Estimates, from a fitted model

For each compound: ML-estimated fundamental band gap [eV]; ML-estimated total thermal conductivity [W/(cm K)]; ML-estimated bulk modulus [GPa]; ML-estimated Debye temperature [K]
Ne0.9Ru0.1, 10.78, 0.0279, 2.9, 116
Rb3.9Cs0.1BiSbCl12, 2.81, 0.00407, 14, 152
Li6PS5F, 3.86, 0.0166, 37, 383
SeI, 1.73, 0.0096, 10, 116
BaNiSeO, 0.77, 0.0209, 50, 234
KB0.2Ga0.8O2, 4.60, 0.0225, 66, 371
DyH2BrO2, 5.36, 0.0163, 58, 310
Ama2 EuCdSnS4, 2.24, 0.0122, 42, 222
CsInSnTe4, 1.29, 0.0060, 14, 125
AgCdLiS4Sn, 2.12, 0.0133, 46, 234
AgK2Cl2I, 3.64, 0.00461, 20, 168
Ca2Sb1.95Ta0.05S7, 1.98, 0.0111, 34, 248
LaS1.91Se0.09, 2.35, 0.0136, 72, 302
Y3CeYb2CaS10, 1.65, 0.0122, 73, 304
K0.97Li0.03Sn2P3O12, 4.82, 0.0415, 65, 472
InZnKCl6, 4.71, 0.0102, 14, 164
Ba9Ge3As2, 0.29, 0.00479, 27, 159
EuCsAsSe4, 1.26, 0.0070, 20, 141
Rb2GeAs4O13, 4.48, 0.0238, 52, 362
Cs2PtI5.64Br0.36, 1.26, 0.00489, 14, 107
VS3.6Se0.4, 1.18, 0.0221, 20, 230
RbZnSbTe3, 1.05, 0.0055, 17, 140
AlRbSe2, 3.53, 0.0119, 19, 162
Ag2Se4SiZn, 2.36, 0.00426, 55, 204
GaS2, 2.73, 0.0411, 30, 266
AlNa5Se4, 3.01, 0.0122, 27, 228
PbCsB3O7, 2.91, 0.0246, 44, 286
Li0.19Na0.81AsSe2, 1.71, 0.0077, 22, 189
Ba2CrSe4, 0.73, 0.0067, 37, 184
H10Li2O8Si, 7.03, 0.0144, 30, 471
P63 KTb3SiSe7, 2.26, 0.0075, 52, 225
R-3m B6P0.97Sb0.03, 3.30, 0.64, 180, 1220